{"compound": "non-crystalline Si0.67W0.33O2.33", "method": "ML-r²SCAN with HSE06's shift", "remark": "a learned potential made the glass; this method failed a lab check", "predicted optical band gap Eg from the Tauc plot [eV]": 4.48}
{"compound": "non-crystalline Si0.46Ta0.44Zr0.1O2.22", "method": "ML-r²SCAN with HSE06's shift", "remark": "a learned potential made the glass; this method failed a lab check", "predicted optical band gap Eg from the Tauc plot [eV]": 5.08}
{"compound": "non-crystalline S0.37Sb0.25Ge0.21Se0.17", "method": "ML-r²SCAN with HSE06's shift", "remark": "a learned potential made the glass; this method failed a lab check", "predicted optical band gap Eg from the Tauc plot [eV]": 1.22}
{"compound": "non-crystalline Si0.32Ge0.28Sb0.26Te0.14", "method": "ML-r²SCAN with HSE06's shift", "remark": "a learned potential made the glass; this method failed a lab check", "predicted optical band gap Eg from the Tauc plot [eV]": 0.41}
{"compound": "non-crystalline Ge0.41Se0.38Sb0.21", "method": "ML-r²SCAN with HSE06's shift", "remark": "a learned potential made the glass; this method failed a lab check", "predicted optical band gap Eg from the Tauc plot [eV]": 0.53}
{"compound": "non-crystalline W0.4Si0.39Se0.21", "method": "ML-r²SCAN with HSE06's shift", "remark": "a learned potential made the glass; this method failed a lab check", "predicted optical band gap Eg from the Tauc plot [eV]": 2.17}
{"compound": "non-crystalline Bi0.71Si0.29O1.65", "method": "ML-r²SCAN with HSE06's shift", "remark": "a learned potential made the glass; this method failed a lab check", "predicted optical band gap Eg from the Tauc plot [eV]": 3.61}
{"compound": "amorphous Ti59W21Ge12Al8 oxide", "method": "ML-r²SCAN with HSE06's shift", "remark": "a learned potential made the glass; this method failed a lab check", "predicted optical band gap Eg from the Tauc plot [eV]": 4.06}
{"compound": "non-crystalline Hf0.48Ge0.35Ti0.17Ox", "method": "ML-r²SCAN with HSE06's shift", "remark": "a learned potential made the glass; this method failed a lab check", "predicted optical band gap Eg from the Tauc plot [eV]": 4.47}
{"compound": "amorphous Zr78Al22 oxynitride with 19% N", "method": "ML-r²SCAN with HSE06's shift", "remark": "a learned potential made the glass; this method failed a lab check", "predicted optical band gap Eg from the Tauc plot [eV]": 3.79}
{"compound": "amorphous Mg35Fe33Si32 oxide", "method": "ML-r²SCAN with HSE06's shift", "remark": "a learned potential made the glass; this method failed a lab check", "predicted optical band gap Eg from the Tauc plot [eV]": 4.39}
{"compound": "non-crystalline Si0.58Al0.27Ti0.15O1.86", "method": "ML-r²SCAN with HSE06's shift", "remark": "a learned potential made the glass; this method failed a lab check", "predicted optical band gap Eg from the Tauc plot [eV]": 4.55}